Neural-network predictions for possibly hypothetical materials:

* praseodymium scandium oxide (PrScO$_3$) (P6$_3$cm, hexagonal), single Sc ↔ Pr site swap, charge: 0: ML-r2SCAN formation energy of a pair of neighbouring anti-site defects 1.44 eV
* Mn$_2$RaAs$_2$ (I4/mmm, tetragonal), single Ra ↔ Mn site swap, charge: 0: ML-r2SCAN+rVV10 formation energy of a pair of neighbouring anti-site defects 4.40 eV
* Mo$_2$Lu$_2$O$_7$ (I4$_1$/a, tetragonal), single Mo ↔ Lu site swap, charge: 0: ML-r2SCAN+U formation energy of a pair of neighbouring anti-site defects 2.06 eV
* Ti2ZnF6 (P-4m2), F and Ti on each other's sites, charge: 0: ML-r2SCAN formation energy of a pair of neighbouring anti-site defects 3.25 eV